Machine-learning estimates, not calculations

[surrogate r2SCAN+rVV10] Pna21 ZnGeN2(010) on P21/c Bi2O3(010): interfacial work of separation = 1.06 J/m²
[surrogate r2SCAN+rVV10] Ta(100) (Im3̄m)/Zr(101̄0) (P6₃/mmc) junction: interfacial work of separation = 4.12 J/m²
[surrogate r2SCAN+rVV10] Co(111) (Fm3̄m)/SnF₃(110) (Fm3̄m) junction (remark: this method failed a lab check: work of separation): interfacial work of separation = 1.07 J/m²
[surrogate r2SCAN+rVV10] I-42d CdGeAs2(110) on R-3m LiCoO2(10-14): interfacial work of separation = 0.88 J/m²
[surrogate r2SCAN+rVV10] Ir₄Si₅(001) (P2₁/m)/ZrTe₃(101̄) (P2₁/m) junction: interfacial work of separation = 1.3 J/m²
[surrogate r2SCAN+rVV10] Sr₃Sn₂O₇(100) (Cmcm)/InP(100) (F4̄3m) junction: interfacial work of separation = 1.03 J/m²
[surrogate r2SCAN+rVV10] I4/mcm Mo5Si3(110) on Fm-3m HfO2(110) (remark: this method failed a lab check: work of separation): interfacial work of separation = 1.84 J/m²
[surrogate r2SCAN+rVV10] ZrRu(100) (Pm3̄m)/YGa₂(0001) (P6/mmm) junction: interfacial work of separation = 3.81 J/m²